Estimated by a model fitted to DFT

ML-estimated r2SCAN+rVV10 run on trigonal Ag2F(01-11) deposited on orthorhombic BaPd(010) finished: work of interfacial separation = 1.78 J m-2
ML-estimated r2SCAN+rVV10 run on P6/mmm NbAu2(10-11) on I4/mcm V5Si3(101) finished: work of interfacial separation = 3.52 J m-2